Crystal & Symmetry & Case & Theory & Defect formation enthalpy ΔH$_f$ [eV] \\
\hline
YRh2B2C & I4/mmm & neutral B vacancy, B-rich & ML-r2SCAN & 2.41 \\